Surrogate-model predictions

Mo (110)–B-terminated aluminium diboride-structured MgB2 (0001) interface by estimated r2SCAN+rVV10 (remark: this method has passed no lab check, and failed one on pairs that react) → work of separation (WoS) 6.21 J m-2
orthorhombic As2O5 (110)/orthorhombic Si2N2O (010) interface by estimated r2SCAN+rVV10 → work of interfacial separation 2.03 J m-2
WC-type ZrTe (10-10)/tetragonal YSi2 (001) interface by estimated r2SCAN+rVV10 → work of interfacial separation 0.96 J m-2
tetragonal VNi3 (101)/hexagonal GaS (0001) interface by estimated r2SCAN+rVV10 (remark: this method failed a lab check: work of separation) → work of interfacial separation 1.57 J m-2